trigonal AcSc(PO4)2 (P-3m1) / ML-HSE06 / estimated bandgap 5.98 eV
Cd3RuS6 (R-3) / ML-HSE06 / estimated bandgap 0.03 eV
orthorhombic CsUNpO6 (Imma) / ML-HSE06 / estimated bandgap 2.81 eV
In5P3S3 (Pc) / ML-HSE06 / estimated bandgap 1.70 eV
rhombohedral NaTlGa2Br8 (R-3) / ML-HSE06 / estimated bandgap 4.70 eV
CsHS2F4 (C2/m) / ML-HSE06 / estimated bandgap 4.61 eV
cubic TmHfN2 (Fd-3m) / ML-HSE06 (remark: 4f levels left out) / estimated bandgap 0.00 eV
monoclinic RbTlYBr5 (C2/c) / ML-HSE06 / estimated bandgap 4.66 eV